Output of a DFT surrogate for possibly hypothetical materials (not first-principles results)

Compound	Space group	System	Functional	Migration barrier [eV]
LaAlO3 (lanthanum aluminium oxide)	Pm-3m, No. 221	O vacancy hopping, ion charge: -2, path: the easiest	ML-HSE06 on a learned potential's paths	0.58
LiSr2TcO6	I4/m, No. 87	O vacancy hopping, ion charge: -2, path: the easiest	ML-r²SCAN on a learned potential's paths	0.67
Ca2SiO4	Fd-3m	Ca migration by the vacancy mechanism, charge: 2, path: the easiest	ML-HSE06 on a learned potential's paths	0.80
Sb5O4(SO3)2Cl3	C2/m	Cl migration by the interstitial mechanism, charge: -1, path: the easiest	ML-HSE06 on a learned potential's paths	0.51
Ca14Ti7Pd3O33	I4/mmm, No. 139	Ca hopping between interstitial positions, ion charge: 2, path: the easiest	ML-r²SCAN on a learned potential's paths	1.03
fergusonite cerium orthoniobate	-	Ce vacancy hopping, ion charge: 3, path: the easiest	ML-r²SCAN on a learned potential's paths	2.39
Sb (elemental antimony)	I4/mmm, No. 139	Sb vacancy hopping, path: the easiest	ML-r²SCAN on a learned potential's paths	0.31
MgWO3(TeO3)	R3	Te migration by the vacancy mechanism, charge: 2, path: the easiest	ML-HSE06 on a learned potential's paths	1.84